Estimates only: a machine-learned model predicted what each named method would give, and no value below is a calculation or measurement. Some random noise has been added.

For a single Cl interstitial and Si on the Zn sublattice in adjacent positions in the ZnS (F-43m) lattice, ML-predicted HSE06 gives the pair dissociation energy (energy needed to split the neutral pair into isolated neutral defects) as 4.1 eV.
In ML-predicted HSE06, the binding energy (separated minus paired, all defects neutral) associated with one P atom in place of a host Mo atom in the first coordination shell of Au substituting for Te in monolayer MoTe2 is 1.37 eV.
The ML-predicted HSE06 neutral-pair binding energy (positive when the pair is more stable than its separate neutral parts) for one Zr atom in place of a host Cu atom and one vanadium atom in an interstitial position in adjacent positions in the cuprite Cu2O lattice is 1.60 eV.
For the work of separation (relaxed separated slabs minus the joined interface, per unit area, with the impurity on its preferred side) of the Rh(111)/K2NiF4-type Sr2TiO4(001) junction incorporating Si at 6.0 atoms per nm² (remark: this method failed a lab check: a work of adhesion's change between two substrates), ML-predicted r2SCAN+rVV10 yields 2.4 J/m².
For the In_Si substitutional defect at the buried interface of Hf5Si3 (Mn5Si3 type)-covered Si(111) (remark: an idealized interface), the ML-predicted r2SCAN interfacial segregation energy is about -1.1 eV.
In the ML-predicted HSE06 description of a vacancy decorated with three Mg and one C on adjacent substitutional sites in silicon (remark: all defects neutral), the cumulative binding energy is about 4.6 eV.
For the nearest-neighbour pair of Be substituting for Si and Ca occupying one Si site in SiGe (F-43m), the neutral-state binding energy at the ML-predicted HSE06 level of theory is about 1.0 eV.
The entry for the La_Ge substitutional defect and one Zn atom in an interstitial position on neighbouring sites in SiGe records the ML-predicted HSE06 binding energy (cost of moving the two defects far apart, all species neutral) as 2.71 eV.
ML-predicted HSE06 neutral complex binding energy for a single Li interstitial and one Au atom in place of a host Si atom side by side in Si: 1.28 eV.
Here the neutral-pair binding energy (positive when the pair is more stable than its separate neutral parts) for a complex of P on the O sublattice and interstitial Mn at nearest-neighbour separation in quartz-type GeO2 is given by ML-predicted HSE06 as 3.08 eV.
The ML-predicted HSE06 prediction for the defect-defect binding energy of Cd occupying one W site immediately neighbouring substitutional Si on the Se site in bulk 2H-WSe2 (remark: all defects neutral) is 1.1 eV.
The ML-predicted HSE06 prediction for the pair binding strength (energy by which the neutral pair lies below its separate neutral constituents) of Sc occupying one Al site as a nearest neighbour of Ag on the Al sublattice in zinc-blende AlAs is about 0.1 eV.
Based on ML-predicted r2SCAN+rVV10, the relaxed separation work for the Ir(111)/RuO2(110) (rutile structure) boundary decorated with 3.8e14 Cl atoms per square centimetre (remark: this method has passed no lab check, and failed one on pairs that react) is estimated at 0.6 J/m2.
